ML estimates (not first-principles results).

ML-r2SCAN+rVV10 gives Cs6 La3 Lu3 S8 Te4 (P-6m2, #187) a mean electron effective mass of 0.58 electron masses.

ML-r2SCAN+rVV10 gives Cl8 H2 Nb1 Rb1 (P-1, #2) a mean electron effective mass of 5.3 electron masses.

ML-r2SCAN+rVV10 predicts that Ag10 K5 Na2 Rb3 Se10 (C2/c, #15) has a mean electron effective mass of 0.269 electron masses.

ML-r2SCAN+U gives Ba2ScO4 (Pnma) a mean electron effective mass of 4.9 electron masses.

ML-r²SCAN predicts that Cr2 K3 O8 Tl1 (P-3m1, #164) has a mean electron effective mass of 3.6 electron masses.

ML-r2SCAN+rVV10 gives OsBi4Br2 (C2) a mean electron effective mass of 0.77 electron masses.

ML-r2SCAN+rVV10 gives K2 Li2 S4 Th1 (C2/m, #12) a mean electron effective mass of 0.96 electron masses.

ML-r2SCAN+rVV10 gives La3PS6 (Cmc21) a mean electron effective mass of 1.93 electron masses.